Estimates for ideal, clean interfaces

SrSn(010) deposited on Fe(110); ML-estimated r²SCAN+rVV10; interfacial work of separation 1.75 J/m²
Au(111) deposited on SrF₂(111); ML-estimated r²SCAN+rVV10 (remark: this method failed a lab check: work of separation); interfacial work of separation 0.48 J/m²
SrTa₂O₆(001) deposited on RbIO₃(112̄0); ML-estimated r²SCAN+rVV10; interfacial work of separation 0.93 J/m²
Cmcm TiSi2(010) on P21/c Ba3As14(010); ML-estimated r²SCAN+rVV10 (remark: this method failed a lab check: work of separation); interfacial work of separation 1.54 J/m²
Sr-terminated SrZrO₃(101) covered by Pb(001); ML-estimated r²SCAN+rVV10 (remark: this method failed a lab check: a work of adhesion's change between two substrates); interfacial work of separation 0.6 J/m²
ScAl₃(110) deposited on InF₃(011̄2); ML-estimated r²SCAN+rVV10 (remark: this method failed a lab check: work of separation); interfacial work of separation 1.93 J/m²
Pm-3m NbO(100) on Pm-3m BaZrO3(100); ML-estimated r²SCAN+rVV10 (remark: this method failed a lab check: work of separation); interfacial work of separation 3.46 J/m²
Ti₅Si₃(101̄0) deposited on Cu₃VS₄(110); ML-estimated r²SCAN+rVV10 (remark: this method failed a lab check: work of separation); interfacial work of separation 2.61 J/m²
BaH₂(001) deposited on AgGaSe₂(101); ML-estimated r²SCAN+rVV10; interfacial work of separation 0.73 J/m²
PtSi(111) covered by Co(0001); ML-estimated r²SCAN+rVV10 (remark: this method has passed no lab check, and failed one on pairs that react); interfacial work of separation 3.29 J/m²
RuO₂(110) deposited on Ca₃BN₃(110); ML-estimated r²SCAN+rVV10 (remark: this method failed a lab check: work of separation); interfacial work of separation 2.18 J/m²
Fm-3m Ac(111) on P61 In2Se3(10-10); ML-estimated r²SCAN+rVV10 (remark: this method failed a lab check: work of separation); interfacial work of separation 2.04 J/m²
Pbcn V2C(010) on P-6m2 LiPd(0001); ML-estimated r²SCAN+rVV10; interfacial work of separation 3.54 J/m²
Zr(101̄1) deposited on KAgO(101); ML-estimated r²SCAN+rVV10 (remark: this method failed a lab check: work of separation); interfacial work of separation 2.23 J/m²
Ir₃Si(101) deposited on Nb₂Se(100); ML-estimated r²SCAN+rVV10; interfacial work of separation 3.18 J/m²
Ag(100) deposited on TaB(010); ML-estimated r²SCAN+rVV10; interfacial work of separation 3.07 J/m²
HoTl(100) deposited on LaCuOSe(102); ML-estimated r²SCAN+rVV10 (remark: this method failed a lab check: work of separation); interfacial work of separation 2 J/m²
TaSi₂(0001) deposited on RbO(001); ML-estimated r²SCAN+rVV10 (remark: this method failed a lab check: work of separation); interfacial work of separation 0.41 J/m²
Pm-3m YMg(100) on Pm-3m PaIr3(100); ML-estimated r²SCAN+rVV10; interfacial work of separation 4.3 J/m²
Ti₃SiC₂(0001) deposited on ScGe₂(010); ML-estimated r²SCAN+rVV10; interfacial work of separation 4.7 J/m²
NbO(110) covered by AgMg(110); ML-estimated r²SCAN+rVV10 (remark: this method has passed no lab check, and failed one on pairs that react); interfacial work of separation 2.15 J/m²
Fe₃Al(100) deposited on HfB₂(101̄1); ML-estimated r²SCAN+rVV10; interfacial work of separation 4.78 J/m²
ZnO(0001)A deposited on Bi₂O₂Se(112); ML-estimated r²SCAN+rVV10; interfacial work of separation 1.45 J/m²
TiN(100) deposited on ZnAl₂Te₄(100); ML-estimated r²SCAN+rVV10 (remark: this method failed a lab check: work of separation); interfacial work of separation 0.41 J/m²